Estimates, from a fitted model

# ML-estimated band gap [eV]; ML-estimated Debye temperature [K]; ML-estimated Youngs modulus [GPa]
Ba0.95Sr0.05La2Ti3O10 is 3.39 460 185
Zn3Cr6SiSe14 is 1.21 273 84
Er2Be1.9Zn0.1SiO7 is 6.84 563 223
Gd0.4Sc1.6Se3 is 1.07 275 84
Cu1.9Ag0.1Te2Br2O5 is 2.09 212 43.7
GaLiSb2Se6 is 1.59 186 35.9
Zn2.9Cd0.1N2 is 1.32 427 159
Fm-3m Na2OsI6 is 1.43 104 14.4
BiSe0.92IN0.08 is 1.21 124 28.6
Ag2S0.83Se0.17 is 0.84 153 32.9
YDy0.1Lu0.9O3 is 5.92 444 202
CaZr4Fe4Cu3O18 is 1.88 541 202
Cd0.92Zn0.08Se is 1.77 188 44.7
Ga0.26In0.74As0.39Sb0.61 is 0.27 232 66
Nd2Mn(SeO)2 is 1.70 267 95
LaNaTe2 is 2.33 179 40.5
Mg0.02Ba0.98SrAl4O8 is 6.44 474 125
CsCd4GaIn4S12 is 2.63 209 43.2
R-3 SrTi2ZnS6 is 1.16 310 66
Gd0.1Tb0.9O4 is 3.21 311 74
Gd2Fe0.85Ca0.15CrO6 is 2.04 486 220
Rb3Zr2Sb5S18 is 1.96 199 32.9
K3Tl3Sn7S20 is 2.08 195 34.8
Sc0.7InB2.3H7S2 is 3.45 265 23.1